Properties predicted by machine learning for possibly hypothetical materials (not calculations).

According to ML-r2SCAN, Na8GeC3O8 in P3 has a static εr of 7.0.

At the ML-r2SCAN+U and HSE06 level, VMnO4 in Pc, #7 shows a static εr of 26.0.

According to ML-r2SCAN+U, with HSE06's ε∞, HfCuGdLaO6 in P2_1/c, #14 has a static εr of 27.0.

According to ML-HSE06, MgY2GeO6 in Pca2_1, #29 has a static εr of 12.7.

At the ML-r2SCAN level, In2PbCaO6 in R3, #146 shows a static εr of 13.3.

According to ML-r2SCAN, C4H14N16O2 in P-1, #2 has a static εr of 4.43.

At the ML-r2SCAN level, HfNP3O12 in R3c, #161 shows a static εr of 7.5.

At the ML-r2SCAN level, VBi2CsO6 in Pca2_1, #29 shows a static εr of 18.0.

According to ML-r2SCAN and r2SCAN+rVV10, PbPt2GaIn3S10 in P-1, #2 has a static εr of 19.5.

At the ML-r2SCAN+U, with HSE06's ε∞ level, Mo2Ni2UBa6O16 in Fm-3m, #225 shows a static εr of 25.0.

According to ML-r2SCAN+U+rVV10 and HSE06, Ge4H8MnP2O6 in C2/c has a static εr of 5.19.

At the ML-r2SCAN level, Pb3B2O6 in C2/m, #12 shows a static εr of 17.8.

According to ML-r2SCAN+U, with HSE06's ε∞, TlMnF5 in C2/c, #15 has a static εr of 8.9.

According to ML-r2SCAN, AuCuB2S4 in Fmm2, #42 has a static εr of 9.5.

According to ML-r2SCAN and r2SCAN+rVV10, K3Sr2UTe6 in C2/m has a static εr of 10.8.

According to ML-r2SCAN and HSE06, BaSn3S4 in Pm has a static εr of 24.6.

According to ML-r2SCAN, VBiBa2O6 in Cmc2_1, #36 has a static εr of 12.3.

According to ML-r2SCAN, CdTa4O11 in P6_322, #182 has a static εr of 50.0.

According to ML-r2SCAN, lithium iodate (LiIO3) in Pmn2_1, #31 has a static εr of 8.1.

At the ML-r2SCAN level, CdCu2GeSe2S2 in Pmn2_1, #31 shows a static εr of 11.5.

According to ML-r2SCAN, K3VO8Hg in Cm, #8 has a static εr of 7.3.

At the ML-r2SCAN+U and HSE06 level, Al4Mn3BiO12 in Im-3, #204 shows a static εr of 26.8.

According to ML-r2SCANh, disodium hexatitanate (Na2Ti6O13) in C2/m, #12 has a static εr of 36.3.

According to ML-HSEsol, ZnSnP4 in C222_1, #20 has a static εr of 16.8.